Neural-network predictions for materials that may not exist:

With ML-r2SCAN+rVV10, we obtain for amorphous In2O3-ZnO-GeO2 (37.9 mol% In2O3 and 20.7 mol% GeO2, balance ZnO) (remark: a learned potential made the glass) a Young's modulus of elasticity of 99 GPa.
With ML-r2SCAN, we obtain for amorphous Co65P23Ti12 (remark: a learned potential made the glass; the modulus is about 15% above a fully relaxed glass's) a Young's modulus of elasticity of 174 GPa.
With ML-r2SCAN+rVV10, we obtain for amorphous Al2O3-Ta2O5 (32 mol% Ta2O5, balance Al2O3) (remark: a learned potential made the glass) a Young's modulus of elasticity of 131 GPa.
Calculations on amorphous Ge56Te44 with ML-r2SCAN+rVV10 (remark: a learned potential made the glass) yield a Young's modulus of elasticity of 35 GPa.